* trigonal HfMo2O8 (space group P-31c, #163), As_{Mo} center: an ML model of the study of a defect (r2SCAN+rVV10, against HSE06's band edges) (remark: further charges may be stable) ΔHf of the defect at EF = E_VBM + Eg/2 in its most favorable growth limit 1.6 eV
* Li2RaSiS4 (space group I-42m), F on S's site: an ML model of the study of a defect (r2SCAN, against HSE06's band edges) (remark: further charges may be stable) ΔHf of the defect at EF = E_VBM + Eg/2 in its most favorable growth limit 1.3 eV